| Compound | Theory | Interfacial energy [J m-2] |
|---|---|---|
| LaSn3/O-terminated diamond (001) Schottky contact | ML-DFT-r2SCAN | -3.6 |
| Zr2Si on AlN(000-1) | ML-DFT-r2SCAN | 2.0 |
| Zr2Cu on InP(110) | ML-DFT-r2SCAN | -1.5 |
| Ca5Ge3/ZnS (001) Schottky contact | ML-DFT-r2SCAN | -1.4 |
| LaOs2 on Si(001) | ML-DFT-r2SCAN | -0.7 |
| LaRh2 on AlN(000-1) | ML-DFT-r2SCAN | 1.7 |
| MgLa on CdSe(10-10) | ML-DFT-r2SCAN | -2.6 |
| PdCu/BeTe (110) Schottky contact | ML-DFT-r2SCAN | 0.5 |
| Ta3B4/O-terminated diamond (111) Schottky contact | ML-DFT-r2SCAN | -5.0 |
| ErSb on AlGaAs2(001) | ML-DFT-r2SCAN | 0.4 |
| Ta3Sn/ZnO (000-1) Schottky contact | ML-DFT-r2SCAN | -1.9 |
| SrGe/O-terminated diamond (001) Schottky contact | ML-DFT-r2SCAN | -3.8 |
| Ni3Al/In2AsP (110) Schottky contact | ML-DFT-r2SCAN | 0.9 |
| TiNi2Ga/Si (111) Schottky contact | ML-DFT-r2SCAN | 0.1 |
| YNi/ZnSe (001) Schottky contact | ML-DFT-r2SCAN | -1.4 |
| TaPd3/ZnO (000-1) Schottky contact | ML-DFT-r2SCAN | 0.5 |